Estimated by a model fitted to DFT

We ran ML-r2SCAN+rVV10 on beryllium selenide (110) grown on gadolinium stannate (110) and found that its W_sep is 1 J m⁻².

When divanadium carbide (110) grown on Hf3Si2(110) is calculated with ML-r2SCAN+rVV10, the W_sep is 4.9 J m⁻².

We ran ML-r2SCAN+rVV10 on iron(110) grown on hafnium monosilicide (001) and found that its W_sep is 3.4 J m⁻².

When Pt2B(0001) grown on lithium selenide (111) is calculated with ML-r2SCAN+rVV10 (remark: this method failed a lab check: work of separation), the W_sep is 0.9 J m⁻².

We ran ML-r2SCAN+rVV10 on Cmc21 Si2N2O(110) on P63mc AlN(11-20) and found that its W_sep is 3.4 J m⁻².

We ran ML-r2SCAN+rVV10 on SrPd2(111) grown on Ta3AlC2(0001) and found that its W_sep is 2.7 J m⁻².

We ran ML-r2SCAN+rVV10 on Co2MnSn(111) grown on Ti5Al2C3(0001) and found that its W_sep is 4.9 J m⁻².

We ran ML-r2SCAN+rVV10 on Fd-3m TiW(111) [bcc (111)] on Cmc21 Sr2Nb2O7(010) (remark: this method failed a lab check: work of separation) and found that its W_sep is 2.6 J m⁻².

When Rh(001) on Ti-ended Ti2GaC(0001) (211 MAX structure) is calculated with ML-r2SCAN+rVV10 (remark: this method has passed no lab check, and failed one on pairs that react), the W_sep is 6.4 J m⁻².

We ran ML-r2SCAN+rVV10 on cadmium(0001) in contact with beryllium aluminate (100) (remark: this method failed a lab check: a work of adhesion's change between two substrates) and found that its W_sep is 1.1 J m⁻².

We ran ML-r2SCAN+rVV10 on zirconium dihydride (101) grown on LuRh2(110) and found that its W_sep is 3.2 J m⁻².

We ran ML-r2SCAN+rVV10 on Zn(0001) on Al-ended LiAlO2(101) (γ-LiAlO2 structure) (remark: this method failed a lab check: a work of adhesion's change between two substrates) and found that its W_sep is 0.8 J m⁻².

When I41md TaAs(001) on Cmcm CaAg(010) is calculated with ML-r2SCAN+rVV10, the W_sep is 2 J m⁻².

We ran ML-r2SCAN+rVV10 on P63/mmc Os(0001) on Cmcm CsCuO(100) (remark: this method failed a lab check: work of separation) and found that its W_sep is 1.3 J m⁻².

When I4/mcm Zr2Si(101) on P4/nmm Ta2Se(001) is calculated with ML-r2SCAN+rVV10, the W_sep is 1.3 J m⁻².

We ran ML-r2SCAN+rVV10 on barium chloride (001) grown on lanthanum niobate (22-1) and found that its W_sep is 0.9 J m⁻².

We ran ML-r2SCAN+rVV10 on CuBSe2(103) grown on copper aluminum disulfide (103) and found that its W_sep is 1.6 J m⁻².

We ran ML-r2SCAN+rVV10 on Zr5Al3C(0001) grown on platinum(100) and found that its W_sep is 5.6 J m⁻².

We ran ML-r2SCAN+rVV10 on dicobalt silicide (100) grown on LiPb(10-11) and found that its W_sep is 2.5 J m⁻².

We ran ML-r2SCAN+rVV10 on Ni5Ge3(110) grown on tetragonal molybdenum dioxide (100) and found that its W_sep is 1.1 J m⁻².

We ran ML-r2SCAN+rVV10 on Ti5Se4(100) grown on barium magnesium niobate (11-20) (remark: this method failed a lab check: work of separation) and found that its W_sep is 1.1 J m⁻².

When lanthanum antimonide (100) grown on lanthanum oxybromide (001) is calculated with ML-r2SCAN+rVV10 (remark: this method failed a lab check: work of separation), the W_sep is 0.2 J m⁻².

We ran ML-r2SCAN+rVV10 on tantalum nitride (10-10) (P-6m2) grown on NbIr3(110) and found that its W_sep is 3.3 J m⁻².

We ran ML-r2SCAN+rVV10 on ThRh3(100) grown on titanium disilicide (010) (Cmcm) and found that its W_sep is 5.7 J m⁻².